Surrogate-model predictions

Within ML-r2SCAN+rVV10, a hexagonal PbI2(0001)/rhombohedral KNdS2(10-11) junction is found to have a work of separation of 0.2 J/m².

I4/mmm SrGa4(103) on I4/mcm RbN3(112) was studied in ML-r2SCAN+rVV10 (remark: this method failed a lab check: work of separation), where its work of separation equals 0.4 J/m².

Within ML-r2SCAN+rVV10, a Zn(0001)/TiAl-terminated Ti3AlC(001) (antiperovskite structure) stack (remark: this method has passed no lab check, and failed one on pairs that react) is found to have a work of separation of 2.1 J/m².

Within ML-r2SCAN+rVV10, a hexagonal Cd(10-11)/tetragonal Hf5Te4(110) junction is found to have a work of separation of 1.1 J/m².

a La(001)/Si-terminated W5Si3(110) (W5Si3 structure) stack was studied in ML-r2SCAN+rVV10 (remark: this method has passed no lab check, and failed one on pairs that react), where its work of separation equals 2.7 J/m².

a cubic LaZn(111)/B35 CoSn(20-21) junction was studied in ML-r2SCAN+rVV10, where its work of separation equals 2.5 J/m².

Pmmn Cu3Al(021) on P4/mmm PdHg(111) was studied in ML-r2SCAN+rVV10, where its work of separation equals 2.8 J/m².

an Ag(111)/Sn-terminated SrSnO3(010) (orthorhombic perovskite structure) stack was studied in ML-r2SCAN+rVV10 (remark: this method failed a lab check: a work of adhesion's change between two substrates), where its work of separation equals 1.2 J/m².

Within ML-r2SCAN+rVV10, a cubic LaPt2(110)/face-centered cubic Al(110) junction is found to have a work of separation of 3.5 J/m².

a double perovskite Ca3WO6(010)/cubic Cu3NbS4(110) junction was studied in ML-r2SCAN+rVV10, where its work of separation equals 1.1 J/m².

a Nb(110)/GeO2(110) (rutile structure) stack was studied in ML-r2SCAN+rVV10 (remark: this method failed a lab check: a work of adhesion's change between two substrates), where its work of separation equals 2.4 J/m².

Within ML-r2SCAN+rVV10, a hcp Er(0001)/cubic Na2S(111) junction (remark: this method failed a lab check: work of separation) is found to have a work of separation of 0.6 J/m².